Surrogate-model predictions

crystal, system, functional, remark, -1/-2 thermodynamic level (from VBM) [eV]
wurtzite GaN, S_N-V_Ga pair, ML-predicted HSE06, shallow levels aren't counted, 1.89